Machine-learning estimates, not calculations

ML-HSE06 predicts that a pair made of substitutional Zn on the Si site and a C-on-Si antisite defect (Zn_Si–C_Si) in 3C-silicon carbide (#216) has a binding energy for (C_Si–Zn_Si)⁰ formed from C_Si⁰ + Zn_Si⁰ (positive = bound) of 0.35 eV.
surrogate HSE06 predicts that a pair made of F on a lattice site and Au on a lattice site (F_Si–Au_Si) in diamond cubic silicon (#227) (remark: shallow levels aren't counted) has a transition level ε(+1/0) measured from the VBM of 0.55 eV.
ML-estimated HSE06 gives Mn on Zn's site next to a vacancy of Zn in wurtzite ZnO (P63mc) a binding energy for (Mn_Zn–V_Zn)⁺¹ formed from Mn_Zn⁺¹ + V_Zn⁰ (positive = bound) of 1.34 eV.
ML-predicted HSE06 gives N migration by the interstitial mechanism in LaAlO3 (R-3c) (rhombohedral, charge +3) a migration barrier of 1.09 eV.
estimated HSE06 gives Ca on Si's site next to interstitial Cr in alpha-quartz SiO2 (P3221) a binding energy for neutral pair from neutral constituents (positive = bound) of 6.13 eV.
ML-estimated HSE06 predicts that a pair made of substitutional Fe on the Mo site and substitutional B on the Mo site (Fe_Mo–B_Mo) in 2H-molybdenum disulphide (remark: shallow levels aren't counted) has a transition level ε(−1/−2) measured from the VBM of 0.7 eV.
ML-HSE06 predicts that a pair made of substitutional Nb on the Ga site and substitutional Ca on the Ga site (Nb_Ga–Ca_Ga) in wurtzite gallium nitride (#186) (remark: shallow levels aren't counted) has a transition level ε(+1/0) measured from the VBM of 2.61 eV.
estimated r2SCAN predicts that Zn migration by the vacancy mechanism in TiO2 (I41/amd) (anatase, on Ti's site, paired with a vacancy of Ti, charge -4) has a migration barrier of 2.27 eV.
estimated HSE06 predicts that migration of the As_O–V_O pair in rutile tin dioxide (q=+1) has a migration barrier of 2.62 eV.
estimated HSE06 predicts that C on O's site next to interstitial Cl in alpha-Al2O3 (R-3c) has a binding energy for (C_O–Cl_i)⁻¹ formed from C_O⁻¹ + Cl_i⁰ (positive = bound) of 1.84 eV.
surrogate HSE06 predicts that a pair made of Cu in an interstitial position and substitutional P on the Sc site (Cu_i–P_Sc) in cubic scandia has a binding energy for EF = Ev + Eg/2 (positive = bound) of 0.45 eV.
ML-estimated r2SCAN predicts that migration of the Be_Ge–V_Ge pair in rutile germania (q=-6) has a migration barrier of 2.25 eV.